Q: What does ML-DFT (r2SCAN) give for $\mathrm{V_{Zn}}^{×}$ in TiNbZn$_4$ (space group Pmmm) (under zinc-rich conditions)?
A: The ΔE$_f$ is 1.86 eV.

Task: estimate the ML-DFT (r2SCAN) result for $\mathrm{V_{Ca}}^{×}$ in CaGeO$_3$ (space group Pnma) (under calcium-rich conditions).
Answer: ΔE$_f$ 10.46 eV

Task: estimate the ML-DFT (r2SCAN) result for $\mathrm{V_{Al}}^{×}$ in NbMn$_6$Al$_6$Si$_8$ (space group I4/mmm) (under aluminum-rich conditions).
Answer: ΔE$_f$ 1.79 eV

Q: What does ML-DFT (r2SCAN) give for $\mathrm{V_{Ca}}^{×}$ in CaTiO$_3$ (space group Pm$\bar{3}$m) (under calcium-rich conditions)?
A: The ΔE$_f$ is 8.71 eV.

Task: estimate the ML-DFT (r2SCAN) result for a neutral Cs vacancy in CsRu2O6 (space group Fd-3m) (Cs-rich).
Answer: ΔE$_f$ 4.47 eV

Task: estimate the ML-r2SCANh result for $\mathrm{V_{O}}^{×}$ in Sc$_2$Hf$_2$O$_7$ (space group C2/m) (under oxygen-rich conditions).
Answer: ΔE$_f$ 6.44 eV

Task: estimate the ML-DFT (r2SCAN) result for $\mathrm{Vac_{V}}^{×}$ in Ti$_5$VZn$_4$ (space group P4/mmm) (under vanadium-rich conditions).
Answer: ΔE$_f$ 1.62 eV

Task: estimate the ML-DFT (r2SCAN) result for a neutral O vacancy in Te2SO3 (space group P-6m2) (O-rich).
Answer: ΔE$_f$ 1.58 eV

Task: estimate the ML-DFT (r2SCAN) result for $\mathrm{V_{Si}}^{×}$ in LaReOsSi$_2$ (space group I$\bar{4}$m2) (under silicon-rich conditions).
Answer: ΔE$_f$ 4.19 eV

Task: estimate the ML-DFT (r2SCAN) result for $\mathrm{V_{Sc}}^{×}$ in Sc$_5$Sn$_3$ (space group P6$_3$/mcm) (under scandium-rich conditions).
Answer: ΔE$_f$ 2.12 eV

Task: estimate the ML-DFT (r2SCAN) result for $\mathrm{V_{Rh}}^{×}$ in Rh$_{14}$Si$_{19}$ (space group R$\bar{3}$c) (under rhodium-rich conditions).
Answer: ΔE$_f$ 2.35 eV

Q: What does ML-r2SCAN+rVV10 give for $\mathrm{V_{Se}}^{×}$ in LiBa$_4$AsTe$_2$Se (space group P6$_3$/mmc) (under selenium-rich conditions)?
A: The ΔE$_f$ is 5.13 eV.

Task: estimate the ML-r2SCANh result for $\mathrm{V_{O}}^{×}$ in CaAl$_2$O$_4$ (space group P2$_1$) (under oxygen-rich conditions).
Answer: ΔE$_f$ 6.45 eV

Q: What does ML-r2SCAN+rVV10 give for $\mathrm{Vac_{Sb}}^{×}$ in Sb$_2$VS$_3$ (space group P2$_1$/m) (under antimony-rich conditions)?
A: The ΔE$_f$ is 0.43 eV.

Task: estimate the ML-DFT (r2SCAN) result for a neutral Ir vacancy in BIrPt (space group R-3m) (Ir-rich).
Answer: ΔE$_f$ 1.79 eV

Task: estimate the ML-DFT (r2SCAN) result for $\mathrm{V_{Ni}}^{×}$ in SrAg$_4$Ni$_6$ (space group P$\bar{6}$m2) (under nickel-rich conditions).
Answer: ΔE$_f$ 0.43 eV

Q: What does ML-DFT (r2SCAN) give for a neutral Cu vacancy in Cu2Cr3HfS8 (space group Pmna) (Cu-rich)?
A: The ΔE$_f$ is 1.48 eV.

Q: What does ML-r2SCAN+rVV10 give for $\mathrm{V_{Ge}}^{×}$ in SrGe$_2$S$_5$ (space group Fd$\bar{3}$m) (under germanium-rich conditions)?
A: The ΔE$_f$ is 2.69 eV.

Task: estimate the ML-DFT (r2SCAN) result for a neutral Ga vacancy in CaIrGa (space group P-62m) (Ga-rich).
Answer: ΔE$_f$ 2.07 eV

Task: estimate the ML-r2SCAN+rVV10 result for $\mathrm{V_{S}}^{×}$ in AgNdS$_2$ (space group R$\bar{3}$m) (under sulfur-rich conditions).
Answer: ΔE$_f$ 3.12 eV

Q: What does ML-DFT (r2SCAN) give for $\mathrm{V_{Mn}}^{×}$ in MnRe$_4$Si$_2$ (space group P2$_1$/m) (under manganese-rich conditions)?
A: The ΔE$_f$ is 1.66 eV.

Task: estimate the ML-DFT (r2SCAN) result for $\mathrm{V_{Ba}}^{×}$ in Fr$_2$BaCu$_2$Ag$_4$O$_6$ (space group I4$_1$/amd) (under barium-rich conditions).
Answer: ΔE$_f$ 7.93 eV

Task: estimate the ML-DFT (r2SCAN) result for $\mathrm{V_{Sc}}^{×}$ in perovskite ScYO$_3$ (under scandium-rich conditions).
Answer: ΔE$_f$ 13.92 eV

Q: What does ML-DFT (r2SCAN) give for a neutral Ag vacancy in AgAsF6 (space group P4/mbm) (Ag-rich)?
A: The ΔE$_f$ is 1.65 eV.

Q: What does ML-hybrid DFT (HSE06) give for $\mathrm{V_{O}}^{×}$ in Li$_6$LaNbO$_8$ (space group P2) (under oxygen-rich conditions)?
A: The ΔE$_f$ is 0.46 eV.

Task: estimate the ML-DFT (r2SCAN) result for $\mathrm{V_{C}}^{×}$ in Y$_6$C$_3$Sb$_2$ (space group C2/m) (under carbon-rich conditions).
Answer: ΔE$_f$ 1.31 eV

Task: estimate the ML-DFT (r2SCAN) result for $\mathrm{V_{Cu}}^{×}$ in La$_2$Cu$_7$Al (space group P$\bar{4}$m2) (under copper-rich conditions).
Answer: ΔE$_f$ 0.58 eV

Task: estimate the ML-DFT (r2SCAN) result for $\mathrm{V_{O}}^{×}$ in SrIrO$_4$ (space group P2/c) (under oxygen-rich conditions).
Answer: ΔE$_f$ 1.98 eV

Q: What does ML-DFT (r2SCAN) give for $\mathrm{V_{Co}}^{×}$ in Co$_3$Ge$_3$Si$_4$ (space group Im$\bar{3}$m) (under cobalt-rich conditions)?
A: The ΔE$_f$ is 2.16 eV.

Task: estimate the ML-DFT (r2SCAN) result for $\mathrm{V_{S}}^{×}$ in Sc$_4$SiS$_8$ (space group F$\bar{4}$3m) (under sulfur-rich conditions).
Answer: ΔE$_f$ 2.36 eV

Task: estimate the ML-DFT (r2SCAN) result for a neutral N vacancy in Mn2ZrU7N16 (space group Amm2) (N-rich).
Answer: ΔE$_f$ 0.24 eV

Q: What does ML-DFT (r2SCAN) give for $\mathrm{V_{Zn}}^{×}$ in Tm$_2$CuZn (space group P4/mmm) (under zinc-rich conditions)?
A: The ΔE$_f$ is 1.49 eV.